Machine-learning estimates, not calculations

ML-HSE06 gives P_int(+1) in Al2O3 (space group R-3c) (corundum) a migration barrier of 2.04 eV.
ML-estimated HSE06 predicts that a nearest-neighbor pair of a Sb_Si substitution and O on the Si site in diamond cubic Si (space group Fd-3m) has a binding energy (positive if they attract) (O_Si(-1) + Sb_Si(+1) + e⁻ → O_Si–Sb_Si(-1)) of 1.58 eV.
ML-HSE06 predicts that a Sn_Si substitution paired with an extra, interstitial N atom in 4H-SiC (remark: shallow levels aren't counted) has a transition level for 0/-1 relative to the VBM of 1.88 eV.
estimated HSE06 gives the Zn-on-Ge substitution adjacent to the Te-on-Ge substitution in diamond-cubic Ge (space group Fd-3m) a binding energy of the pair in charge state 0 of 1.45 eV.
estimated HSE06 predicts that Br on O's site next to Sc on Hf's site in monoclinic HfO2 (remark: shallow levels aren't counted) has a +3/+2 level relative to the VBM of 0.13 eV.
ML-predicted HSE06 gives As on S's site next to Ga on Mo's site in 2H-MoS2 a Fermi-level-dependent binding energy at the valence band's top of 0.93 eV.
ML-estimated HSE06 predicts that an iodine atom occupying an oxygen site paired with nickel substituting for magnesium in rock-salt MgO (remark: shallow levels aren't counted) has a -1/-2 ionization level above the VBM of 6.48 eV.
ML-predicted HSE06 predicts that the first-neighbour pair formed by one Re atom in place of a host Zr atom and the Sc-on-Zr substitution in monoclinic ZrO2 (remark: shallow levels aren't counted) has a position of the +2/+1 level above the VBM of 2.36 eV.
ML-HSE06 gives one N atom in an interstitial position and a single Li atom replacing Al on neighbouring sites in wurtzite AlN (remark: shallow levels aren't counted) a transition level below conduction band (+3/+2) of 5.48 eV.
estimated HSE06 predicts that a defect pair of a vacancy on the oxygen sublattice and vanadium at an interstitial site in alpha-quartz silicon(IV) oxide (space group P3$_2$21, #154) (remark: shallow levels aren't counted) has a transition level (+2/+4) above E$_v$ of 1.02 eV.
estimated HSE06 predicts that F at an O site next to a N interstitial in bixbyite Y2O3 has an energy gain upon F_O(+1) + N_i(-2) → F_O–N_i(-1) of 1.27 eV.
surrogate HSE06 predicts that Br interstitial in charge state -1 in zinc-blende ZnTe has a migration barrier of 0.94 eV.
ML-estimated HSE06 gives Ag in place of one Ti atom paired with La substituting for Ti in rutile TiO2 (space group P42/mnm) (remark: shallow levels aren't counted) a (0/-1) level measured from the valence band maximum of 0.6 eV.
ML-estimated HSE06 predicts that the H interstitial directly beside the Na_i defect in β-Ga2O3 has a binding energy (positive if they attract) (between neutral defects) of 0.01 eV.
estimated HSE06 predicts that Ca on the Si site paired with substitutional P on the O sublattice in Si2N2O (space group Cmc21) (remark: shallow levels aren't counted) has a +3/+1 level below the conduction band minimum of 5.36 eV.
ML-HSE06 gives the Cd_Si-Fe_Si complex in beta-Si3N4 an association energy for Cd_Si(0) + Fe_Si(0) → Cd_Si–Fe_Si(0) of 0.82 eV.
ML-estimated HSE06 gives interstitial Fe beside a C_i interstitial in bulk hexagonal BN a E_B (neutral) of 3.19 eV.
surrogate HSE06 gives Fe on interstitial sites [+2] in HfSiO4 (zircon-type) an activation energy for migration of 0.61 eV.
ML-estimated HSE06 gives a complex of a tantalum atom occupying a zinc site and yttrium at a zinc site in wurtzite ZnO (space group P63mc) (remark: shallow levels aren't counted) a transition level above valence band (+4/+3) of 1.33 eV.
surrogate HSE06 gives the Li_Ga substitutional defect immediately neighbouring one Ca atom in place of a host In atom in In0.5Ga0.5As, with In and Ga in alternate (001) planes (the real alloy is mostly random) an equilibrium binding energy at the conduction band's bottom of -0.63 eV.
surrogate HSE06 predicts that S on P's site next to interstitial Mn in zinc-blende InP (remark: shallow levels aren't counted) has a +1/0 charge-state transition energy above the VBM of 1.32 eV.
ML-estimated HSE06 gives K on Zn's site next to interstitial Na in crystalline InGaZnO4, with Ga and Zn ordered in rows an association energy for K_Zn(0) + Na_i(+1) → K_Zn–Na_i(+1) of 0.31 eV.
ML-estimated r2SCAN gives Si_int [+2] in C (space group Fd-3m) (diamond-cubic) a kinetic barrier to long-range diffusion of 2.69 eV.
estimated HSE06 predicts that diffusing Br interstitials in the -1 charge state in CdTe (zinc-blende) has a hopping barrier for long-range diffusion of 0.82 eV.